Estimates for ideal, clean interfaces

P63/mcm Ti5Si3(10-10) on Cmcm Fe3Al2Si4(010) by estimated r2SCAN+rVV10 => separation work 3.7 J/m2
La (001) on MgF$_2$ (101) by estimated r2SCAN+rVV10 (remark: this method failed a lab check: a work of adhesion's change between two substrates) => ideal work of separation (W$_{sep}$) 0.7 J/m2
YSi$_2$ (10-11) (P6/mmm)/ErMg (100) (Pm-3m) stack by estimated r2SCAN+rVV10 => separation work 2.5 J/m2
KAs (001) (P2$_1$2$_1$2$_1$)/Ca$_3$SiO (001) (Pnma) stack by estimated r2SCAN+rVV10 => separation work 0.6 J/m2
I4/mmm In(001) on P213 CoSi(100) by estimated r2SCAN+rVV10 => separation work 1.9 J/m2
Ac (111) (Fm-3m)/AlB$_2$ (10-12) (P6/mmm) stack by estimated r2SCAN+rVV10 => separation work 2.6 J/m2
LiO (0001) (P6$_3$/mmc)/Rb$_2$Te (111) (Fm-3m) stack by estimated r2SCAN+rVV10 => separation work 1 J/m2
Zr$_2$Ni (101) (I4/mcm)/PbS (100) (Fm-3m) stack by estimated r2SCAN+rVV10 (remark: this method failed a lab check: work of separation) => separation work 2.5 J/m2
W$_2$B (101) (I4/mcm)/ZrW$_2$ (110) (Fd-3m) stack by estimated r2SCAN+rVV10 => separation work 6.9 J/m2
Fm-3m Ag(110) on Fm-3m Cu(100) by estimated r2SCAN+rVV10 => separation work 2.4 J/m2
W (100) (Im-3m)/Ti$_3$Al (0001) (P6$_3$/mmc) stack by estimated r2SCAN+rVV10 => separation work 5.1 J/m2
Li (100) (Im-3m)/ScGe$_2$ (010) (Cmcm) stack by estimated r2SCAN+rVV10 => separation work 2.3 J/m2
YCuO$_2$ (11-20) (P6$_3$/mmc)/MgPSe$_3$ (0001) (R-3) stack by estimated r2SCAN+rVV10 => separation work 0.4 J/m2
IrO$_2$ (100) (P4$_2$/mnm)/Mo (100) (Im-3m) stack by estimated r2SCAN+rVV10 => separation work 4.9 J/m2
Nb$_3$B$_4$ (101) (Immm)/MnF$_2$ (100) (P4$_2$/mnm) stack by estimated r2SCAN+rVV10 (remark: this method failed a lab check: work of separation) => separation work 1.7 J/m2
B$_{13}$C$_2$ (0001) (R-3m)/WN (0001) (P-6m2) stack by estimated r2SCAN+rVV10 => separation work 6.5 J/m2
P63/mcm Hf5Al3N(10-11) on Fm-3m AcH2(110) by estimated r2SCAN+rVV10 => separation work 1.6 J/m2
Pb(001) on Ti-ended CaTiO3(010) (orthorhombic perovskite structure) by estimated r2SCAN+rVV10 (remark: this method failed a lab check: a work of adhesion's change between two substrates) => ideal work of separation (W$_{sep}$) 0.5 J/m2
B$_{13}$C$_2$ (01-12) (R-3m)/CuBS$_2$ (103) (I-42d) stack by estimated r2SCAN+rVV10 (remark: this method failed a lab check: work of separation) => separation work 2 J/m2
TaS$_3$ (10-1) (P2$_1$/m)/Ta$_2$Ni (101) (I4/mcm) stack by estimated r2SCAN+rVV10 => separation work 2.9 J/m2
Pnma HfSi(110) on Pm-3n Nb3Te(110) by estimated r2SCAN+rVV10 => separation work 4.5 J/m2
ZrRu (100) (Pm-3m)/RbLaSe$_2$ (0001) (R-3m) stack by estimated r2SCAN+rVV10 (remark: this method failed a lab check: work of separation) => separation work 0.4 J/m2
I-42m V3S(101) on Pm-3m PrCd(111) by estimated r2SCAN+rVV10 => separation work 2.5 J/m2
Hf$_5$Si$_3$ (0001) (P6$_3$/mcm)/TaNi$_2$ (110) (I4/mmm) stack by estimated r2SCAN+rVV10 => separation work 4.5 J/m2